# A fitted model's guesses for materials that may not exist (not simulated directly)

Task: estimate the ML-r²SCAN+rVV10 result for Tl2HgSnS4 (I-42m).
Answer: electron density of states mass 0.47 m_e

Q: What does ML-r²SCAN+rVV10 give for C9H10BrFO2S (P-1)?
A: The electron density of states mass is 6.0 m_e.

Task: estimate the ML-r²SCAN+rVV10 result for RbMgInCl6 (P312).
Answer: electron density of states mass 0.70 m_e

Q: What does ML-r2SCAN give for Sr2NaBiO6 (C2/m)?
A: The electron density of states mass is 1.42 m_e.

Q: What does ML-r2SCAN give for Li8CeS6 (P4/n)?
A: The electron density of states mass is 34 m_e.

Q: What does ML-r2SCAN give for Sc6Al3Cu4O18 (P1)?
A: The electron density of states mass is 8.0 m_e.

Task: estimate the ML-r2SCAN result for Sr20Ru11GeO48 (Pm).
Answer: electron density of states mass 6.2 m_e

Q: What does ML-r²SCAN+rVV10 give for Cs2KIrF6 (Fm-3m)?
A: The electron density of states mass is 7.2 m_e.

Q: What does ML-r²SCAN+rVV10 give for Na(NH3)Cl (Cmc21)?
A: The electron density of states mass is 0.46 m_e.

Q: What does ML-r²SCAN+rVV10 give for CsEuTaS4 (P21/m)?
A: The electron density of states mass is 1.47 m_e.

Q: What does ML-r²SCAN+rVV10 give for Ge10H8O2 (Pbcn)?
A: The electron density of states mass is 0.87 m_e.

Q: What does ML-r²SCAN+U give for LiZrGeO5 (C2/c)?
A: The electron density of states mass is 4.6 m_e.

Q: What does ML-r²SCAN+rVV10 give for RbCaRhCl6 (P-31c)?
A: The electron density of states mass is 18.6 m_e.

Task: estimate the ML-r²SCAN+U result for Ta3GaCo3MoO12 (R3).
Answer: electron density of states mass 7.2 m_e

Task: estimate the ML-r2SCAN result for Zn2Sc6O5(BO3)4 (Cm).
Answer: electron density of states mass 2.54 m_e

Task: estimate the ML-r2SCAN result for LaCd2VN4 (Pmn21).
Answer: electron density of states mass 1.17 m_e